Crystal  Method  Remark  Result
In0.0625Al0.9375As0.6875P0.3125/In0.0625Al0.5625Ga0.375As0.3125P0.6875, coherently strained to (001)-oriented In0.25Al0.75As  ML-HSE06+SOC  this method failed a lab check  valence band lineup (In0.0625Al0.9375As0.6875P0.3125 measured from In0.0625Al0.5625Ga0.375As0.3125P0.6875) -0.12 eV
In0.125Al0.125Ga0.75As0.625P0.375/In0.0625Al0.5625Ga0.375As0.375Sb0.625, coherently strained to (110)-oriented GaAs0.625Sb0.375  ML-HSE06+SOC  this method failed a lab check  valence band lineup (In0.125Al0.125Ga0.75As0.625P0.375 measured from In0.0625Al0.5625Ga0.375As0.375Sb0.625) -0.50 eV
ZnTe0.5S0.5/In0.75Al0.25As0.6875P0.3125, coherently strained to (001)-oriented InP  ML-HSE06+SOC  this method failed a lab check  valence band lineup (ZnS0.5Te0.5 measured from In0.75Al0.25As0.6875P0.3125) -0.18 eV
GaSb0.5As0.5/Al0.1875In0.8125As, coherently strained to (110)-oriented Hg0.1875Mg0.8125Se  ML-HSE06+SOC  this method failed a lab check  valence band lineup (GaAs0.5Sb0.5 measured from In0.8125Al0.1875As) 0.48 eV
Al0.4375Ga0.5625As0.375P0.625/Al0.75In0.25As, coherently strained to (110)-oriented Ge  ML-HSE06+SOC  this method failed a lab check  valence band lineup (Al0.4375Ga0.5625As0.375P0.625 measured from In0.25Al0.75As) -0.16 eV
In0.125Al0.875As0.5625P0.4375/GaAs, coherently strained to (001)-oriented InP  ML-HSE06+SOC  this method failed a lab check  valence band lineup (In0.125Al0.875As0.5625P0.4375 measured from GaAs) -0.62 eV
Hg0.625Zn0.375Se0.0625Te0.9375/CdTe0.625S0.375, coherently strained to (001)-oriented CdTe  ML-HSE06+SOC  this method failed a lab check  valence band lineup (Hg0.625Zn0.375Se0.0625Te0.9375 measured from CdS0.375Te0.625) 0.45 eV
Cd0.9375Zn0.0625Se/Mg0.6875Cd0.3125Se, coherently strained to (001)-oriented GaSb  ML-HSE06+SOC  this method failed a lab check  valence band lineup (Zn0.0625Cd0.9375Se measured from Cd0.3125Mg0.6875Se) 0.44 eV
InAs/In0.5Al0.3125Ga0.1875P, coherently strained to (110)-oriented Ge  ML-HSE06+SOC  this method failed a lab check  valence band lineup (InAs measured from In0.5Al0.3125Ga0.1875P) 1.04 eV
Al0.4375Ga0.5625As0.4375Sb0.5625/AlSb0.5625As0.4375, coherently strained to (110)-oriented GaSb  ML-HSE06+SOC  this method failed a lab check  valence band lineup (Al0.4375Ga0.5625As0.4375Sb0.5625 measured from AlAs0.4375Sb0.5625) 0.27 eV
Ga0.75In0.25As/GaP0.4375As0.5625, coherently strained to (001)-oriented GaAs  ML-HSE06+SOC  this method failed a lab check  valence band lineup (In0.25Ga0.75As measured from GaAs0.5625P0.4375) 0.24 eV
AlSb0.8125As0.1875/Cd0.5Mg0.5Se0.6875Te0.3125, coherently strained to (001)-oriented InAs  ML-HSE06+SOC  this method failed a lab check  valence band lineup (AlAs0.1875Sb0.8125 measured from Cd0.5Mg0.5Se0.6875Te0.3125) 1.06 eV
Zn0.875Mg0.125S0.9375Te0.0625/AlP0.5As0.5, coherently strained to (110)-oriented AlP  ML-HSE06+SOC  this method failed a lab check  valence band lineup (Zn0.875Mg0.125S0.9375Te0.0625 measured from AlAs0.5P0.5) -0.76 eV
InP0.625As0.375/Al0.9375In0.0625As, coherently strained to (001)-oriented GaAs  ML-HSE06+SOC  this method failed a lab check  valence band lineup (InAs0.375P0.625 measured from In0.0625Al0.9375As) 0.45 eV
AlP0.25As0.75/Hg0.25Zn0.4375Cd0.3125S, coherently strained to (001)-oriented InP  ML-HSE06+SOC  this method failed a lab check  valence band lineup (AlAs0.75P0.25 measured from Hg0.25Zn0.4375Cd0.3125S) 0.65 eV
AlAs0.625P0.375/In0.0625Al0.9375As0.3125P0.6875 on AlAs0.0625P0.9375(001)  ML-HSE06+SOC  this method failed a lab check  valence band lineup (AlAs0.625P0.375 measured from In0.0625Al0.9375As0.3125P0.6875) 0.14 eV